Neural-network predictions for materials that may not exist

[ML-PBEsol+U] Mn₂Ta₂O₇ (#12) (remark: without LO-TO splitting): maximum zone-center phonon frequency (no LO-TO splitting) = 919 cm^-1
[ML-r2SCAN meta-GGA] Ti₅Ge₂Si₂ (#164): E_form = -0.68 eV per atom